Estimates from a network trained on simulations for materials that may not exist

[ML-r2SCAN meta-GGA] BaSrLuSi2O2S4F3 (P-4m2, no. 115): E_f = -2.82 eV per atom
[ML-r2SCAN meta-GGA] SrLi9Ca3Mg3Rh16 (R-3m, no. 166): E_f = -0.27 eV per atom
[ML-r2SCANh] holmium tungsten oxide (Ho2W3O12) (Pba2, no. 32): E_f = -2.87 eV per atom
[ML-r2SCAN meta-GGA] Ni3Nb7O20 (Cmmm): E_f = -2.56 eV per atom
[ML-r2SCAN meta-GGA] rubidium rhodium oxide (RbRh2O6) (Fd-3m, no. 227): E_f = -0.88 eV per atom
[ML-r2SCAN+rVV10] HfGeF8 (Pmma, no. 51): E_f = -3.33 eV per atom
[ML-r2SCAN meta-GGA] Sc2Rh5GaB2 (I-4m2): E_f = -0.88 eV per atom
[ML-r2SCAN meta-GGA] intermetallic Ti9Al4Ni2Ag9 (P4/mmm, no. 123): E_f = -0.21 eV per atom
[ML-HSEsol] Cs2YAs3Cl2O17 (P-1, no. 2): E_f = -1.27 eV per atom
[ML-r2SCAN meta-GGA] lanthanum iridium copper antimonide (La2Ir3CuSb4) (P-4m2, no. 115): E_f = -0.73 eV per atom
[ML-r2SCAN meta-GGA] Ta2NbGaC2S2 (I4/m, no. 87): E_f = -0.72 eV per atom
[ML-rev-vdW-DF2] KLi3Pt4As4S8 (P1, no. 1): E_f = -0.68 eV per atom